Neither calculated nor measured, every value below is a machine-learned model's estimate of what the named method would find. Some random noise has been added.

With the ML-r2SCAN functional, the dopant segregation energy for B at a site normally held by Si at the buried interface of Y5Ge3 (Mn5Si3 type)-covered Si(111) (remark: an idealized interface) works out to -0.83 eV.
Estimated dopant segregation energy for Bi occupying one Si site sitting between the Sc3Si5 film and the Si(001) surface (remark: an idealized interface) (ML-r2SCAN): -1.9 eV.
ML-r2SCAN minimum segregation energy (interface minus semiconductor interior, at the most favourable site) for the N-on-Ge substitution placed at the LaGe (relaxed from COD 7222537)-on-Ge(001) interface (remark: an idealized interface): -3.02 eV.
We report the ML-r2SCAN segregation energy per dopant atom for one S atom in place of a host Si atom at the interface that SiGe(110) forms with VGe2 (remark: an idealized interface) as -2.56 eV.
[ML-r2SCAN] The segregation energy for Al occupying one Si site at the Si(001) face beneath a layer of Ni2In3 (remark: an idealized interface) is about -1.1 eV.
Estimated interface segregation energy (referenced to the dopant inside the semiconductor, negative if the best interface site attracts it) for an interface between VGe2 and Ge(110) containing Au at an interstitial site (remark: an idealized interface) (ML-r2SCAN): -2.4 eV.
The ML-r2SCAN functional places the segregation energy (best interface site versus semiconductor bulk, negative values favour pile-up) for Al at a site normally held by Si at the interface between PtIn2 and Si(111) (remark: an idealized interface) at about -2.1 eV.
For the As_Si substitutional defect at the Si(111) face beneath a layer of CaGe2 (remark: an idealized interface), the ML-r2SCAN segregation energy is about -1.3 eV.
Property: segregation energy (minimum dopant energy over interface sites minus its energy within the semiconductor); system: the Mo3Ge/Si(110) heterointerface hosting substitutional Sb (remark: an idealized interface); ML-r2SCAN value: -0.65 eV.
Note that the ML-r2SCAN bulk-to-interface transfer energy (dopant energy at the best interface site minus that in the semiconductor) for an extra Au atom between lattice sites at the interface of Si(111) with an overlayer of TiGe2 (C54) (remark: an idealized interface) is -1.99 eV.
ML-r2SCAN segregation energy (minimum dopant energy over interface sites minus its energy within the semiconductor) for a substitutional B atom at the Hf/Ge(001) interface (remark: an idealized interface): about -0.64 eV.
If you need the dopant segregation energy (positive if the dopant prefers the semiconductor interior to every interface site) for one Mn atom in an interstitial position at the junction of amorphous Al2O3 and Si(001) (remark: an idealized interface; a learned potential made the glass), ML-r2SCAN gives about 0.3 eV.
System: one C atom in place of a host Ge atom where VGe2 meets Ge(110) (remark: an idealized interface); functional: ML-r2SCAN; interfacial dopant segregation energy: -0.75 eV.
ML-r2SCAN interface segregation energy for the Hf5Ga3/Si(001) heterointerface hosting one Mo atom in an interstitial position (remark: an idealized interface): -2.9 eV.
If ML-r2SCAN is used for a single S atom replacing Si at the plane of contact between amorphous Sc2O3 and Si3Ge(001) (remark: an idealized interface; a learned potential made the glass), the resulting segregation energy (dopant energy at the best interface site minus that inside the semiconductor) is -1.91 eV.
With exchange and correlation described by ML-r2SCAN, the dopant segregation energy (positive if the dopant prefers the semiconductor interior to every interface site) for Ga occupying one Si site sitting between the YC2 film and the Si(110) surface (remark: an idealized interface) is about -0.7 eV.
For one vanadium atom in an interstitial position at the junction of Zn and Si(110) (remark: an idealized interface), the interfacial segregation energy expected from ML-r2SCAN is -1.7 eV.
